A fitted model's guesses for real and hypothetical materials (not first-principles results):

[ML-DFT-r2SCAN] Ni4CuZn [Cmmm, No. 65]: B0 = 192 GPa
[ML-DFT-PBEsol] ZrGa2PoBi2O5 [Amm2, No. 38]: B0 = 80 GPa
[ML-r2SCAN+U] BaCa2Fe3O12 [C2, No. 5]: B0 = 67 GPa
[ML-DFT-r2SCAN] Fe7Co2GeAsPt [P3m1, No. 156]: B0 = 164 GPa